# Approximate values from a learned model

| Formula | Functional | Remark | Ideal work of separation [J/m^2] |
|---|---|---|---|
| Ce (001)/rutile-type SnO₂ (110) interface | ML-r²SCAN+rVV10 | this method failed a lab check | 3.59 |
| In (101)/V-terminated cubic perovskite-type SrVO₃ (001) interface | ML-r²SCAN+rVV10 | this method failed a lab check | 0.81 |